Output of a DFT surrogate for materials that may not exist

ML-r²SCAN gives RbCu3Se2 in P-3m1, #164 an electronic dielectric permittivity ε_el (r2SCAN meta-GGA) of 5.27. ML-r²SCAN predicts that Ta2TiMo in P21/m (remark: without LO-TO splitting) has a highest phonon wavenumber at q = 0 (without LO–TO splitting) of 266 cm-1. ML-r²SCAN gives Mo2SiO6 in P42/mnm, #136 (T = 300 K) an isotopically pure κ_ph of 24.4 W/mK. ML-r²SCAN gives KNd(SO4)2 in P-1 (at 300 K) an isotopically pure κ_ph of 1.30 W/mK. ML-r²SCAN+rVV10 and PBEsol gives KGdO2 in R-3m, #166 a high-frequency dielectric constant of 3.86. ML-r²SCAN with HSE06 band edges predicts that TiNi in contact with InGaAs2(110) (remark: this method failed a lab check) has an n-type SBH of -0.22 eV. ML-HSE gives Ge14Si2Sb7S77 glass (at.%) (remark: a learned potential made the glass) an estimated band gap (tail states excluded) of 2.86 eV. ML-r²SCAN+rVV10 gives amorphous Ga44Sn41N15 oxide (remark: a learned potential made the glass) a density of 5.77 g/cm3. ML-r²SCAN gives Rb3MnH8 in I-42m, #121 a CBM effective mass of 2.03 m₀. ML-r²SCAN gives Al alloyed with Ru (T = 400 K) a ΔG_seg at grain boundaries of -0.49 eV. ML-r²SCAN predicts that Li2Be6Al3Ni6Au10 in P-4m2 has an estimated energy gap of 0.00 eV. ML-r²SCAN and r²SCAN+rVV10 gives K3Sr3GaP4 in P63mc, #186 a high-frequency dielectric constant of 6.11. ML-HSE gives LiSb(BO3)2 in P21/c, #14 an estimated energy gap of 5.56 eV. ML-r²SCAN+rVV10 predicts that Na3VTe4 in Pmn21, #31 has an effective mass of holes of 1.38 m₀. an ML model of a dielectric-dependent hybrid + SOC predicts that the KxNa1−xTaO3 (x = 0.5)–SrHfO3 heterointerface on a (001) SrHf0.75Ti0.25O3 substrate (remark: this method failed a lab check) has a valence-band edge of the first layer above that of the second layer of 0.39 eV. ML-HSE gives Li7BiO2 in I4/mmm, #139 an estimated energy gap of 1.73 eV. ML-r²SCAN predicts that Cs2Rb4BaCu2S12 in P21/m, #11 has a ΔH_f of -0.99 eV atom⁻¹. ML-r²SCAN gives Sc8HgAl2 in Immm, #71 an estimated energy gap of 0.00 eV. ML-r²SCAN+D4 gives the (010) surface of SbTe3 in Cmcm a work function Φ of 4.76 eV. ML-r²SCAN with HSE06 band edges gives TaPd3 on Si(110), with segregated F (remark: this method failed a lab check) an n-type SBH of 0.55 eV. ML-r²SCAN+rVV10 predicts that the SnO monolayer/ZrSiTe interface has an unrelaxed work of separation W_sep of 0.39 J m⁻². ML-r²SCAN+rVV10 gives the MgF2(110) (rutile structure)–Ba(110) interface (remark: this method failed a lab check) a work of separation of 0.68 J m⁻². ML-r²SCAN gives neutral V_Co in PdHf2Co3 in R-3m, #166 (μ_Co at the Co-rich limit) a formation energy of 1.75 eV. ML-r²SCAN predicts that KAu4Sn6 in P-31m, #162 has a ΔH_f of -0.16 eV atom⁻¹. ML-r²SCAN predicts that the (1-11) surface of HfO(CO3) in P-1, #2 has a specific surface energy of 0.62 J m⁻². ML-r²SCAN gives dilute-limit Ru incorporation in manganese in P4132, #213 a solution energy relative to the elemental solute of -0.56 eV. ML-r²SCAN with HSE06 band edges gives Eu_Pb in lead uranate in Pbcm, #57 (remark: further charges may be stable) a (+1/0) donor level above the valence band of 1.64 eV. ML-r²SCAN gives TiFe2Ga in contact with AlSb(110) an interfacial energy σ of 0.92 J m⁻². ML-r²SCAN gives the Ag–Ni antisite pair in Ag2NiS2 in Immm, #71 (charge: 0) an antisite pair formation energy (nearby sites) of 0.96 eV. ML-r²SCAN gives InAlS3 in Cc an electronic dielectric permittivity ε_el (r2SCAN meta-GGA) of 4.99. ML-r²SCAN gives the (001) surface of Gd2Co2Al in Immm a specific surface energy of 1.11 J m⁻². ML-r²SCAN gives neutral V_S in Co6Si3B6S17 in C2/c, #15 (μ_S at the S-rich limit) a formation energy of 3.06 eV.